Machine-learning estimates, not calculations

Crystal	Functional	Remark	Work of separation [J/m²]
cubic HfRu(111)/tetragonal NbPd3(101) interface	ML-estimated r²SCAN+rVV10	-	5.3
cubic NbN(100)/hexagonal Yb3Si5(10-11) interface	ML-estimated r²SCAN+rVV10	-	1.41
Sr-ended SrZrO3(101) (orthorhombic perovskite type)/Ca(001) interface	ML-estimated r²SCAN+rVV10	this method failed a lab check: a work of adhesion's change between two substrates	0.63
orthorhombic TaB(010)/GaSe(0001) (P-6m2) interface	ML-estimated r²SCAN+rVV10	this method failed a lab check: work of separation	1.73
cubic Mo(100)/tetragonal CdAs2(110) interface	ML-estimated r²SCAN+rVV10	this method failed a lab check: work of separation	2.97
C2/m TaAs2(20-1) on I4/mmm TaNi2(001)	ML-estimated r²SCAN+rVV10	-	3.17
hexagonal Sc5Si3(10-10)/cubic BaMoO3(100) interface	ML-estimated r²SCAN+rVV10	-	3.26
Cmcm ZrSi2(021) on Pm-3m ScPd3(110)	ML-estimated r²SCAN+rVV10	-	3.69
orthorhombic Cu2SnTe3(010)/trigonal Te(10-10) interface	ML-estimated r²SCAN+rVV10	this method failed a lab check: work of separation	0.47
Fm-3m NbC(100) on R-3m RbSmS2(11-20)	ML-estimated r²SCAN+rVV10	this method failed a lab check: work of separation	0.78
Fddd TiSi2(111) on Pmmn Cu3Ge(001)	ML-estimated r²SCAN+rVV10	-	2.15
TiSi2(111) (C49 structure)/Ir(001) interface	ML-estimated r²SCAN+rVV10	this method has passed no lab check, and failed one on pairs that react	4.74
tetragonal RuO2(110)/W(100) (Pm-3n) interface	ML-estimated r²SCAN+rVV10	-	4.32
cubic HfN(100)/tetragonal Mo5Si3(100) interface	ML-estimated r²SCAN+rVV10	-	3.19
hexagonal NbAu2(11-20)/cubic MgAl2O4(100) interface	ML-estimated r²SCAN+rVV10	this method failed a lab check: work of separation	1.86
cubic LaSe(100)/cubic ScSb(100) interface	ML-estimated r²SCAN+rVV10	-	1.4